ML-r2SCAN predicts that Y2NiAu2 (Immm) has an interband part of Im ε(ω) at a photon energy of 3 eV of 9.
ML-r2SCAN predicts that orthorhombic Au₁₄Ta₃Mg₃La₆Ba₂ (Cmc2₁) has an interband part of Im ε(ω) at a photon energy of 3 eV of 8.
ML-r²SCAN+rVV10 predicts that orthorhombic NiAg₃ (Amm2) has an interband part of Im ε(ω) at a photon energy of 3 eV of 7.4.
ML-r2SCAN predicts that AmScSb (I4/mmm) has an interband part of Im ε(ω) at a photon energy of 3 eV of 11.
ML-r2SCAN gives trigonal Mg₇S₂ (P3̄m1) an interband part of Im ε(ω) at a photon energy of 3 eV of 5.4.
ML-r2SCAN predicts that tetragonal Ga₃Mo₂Ta₇ (P4₂/mmc) has an interband part of Im ε(ω) at a photon energy of 3 eV of 20.
ML-r2SCAN predicts that orthorhombic Pt₃Ir (Cmcm) has an interband part of Im ε(ω) at a photon energy of 3 eV of 14.
ML-r2SCAN gives tetragonal Pd₉Sn₂GaSc₂Hf₃ (P4/mbm) an interband part of Im ε(ω) at a photon energy of 3 eV of 11.